# Output of a DFT surrogate for real and hypothetical materials (not simulated directly)

| Formula | Space group | System | Functional | Remark | Charge-state transition level (+/0) referenced to the VBM [eV] |
|---|---|---|---|---|---|
| MgAl2SiN4 | I-42m, #121 | boron-on-silicon substitution | ML-HSE06 | further charges may be stable | 1.0 |